cubic SnY3N (Pm-3m), neutral N monovacancy, N-rich regime by ML-r2SCAN+rVV10 -> formation enthalpy 4.22 eV
rhombohedral ordered Hg0.2Zn0.8Se (R3m), neutral Se monovacancy, Se-rich regime by ML-r2SCAN+rVV10 -> formation enthalpy 1.67 eV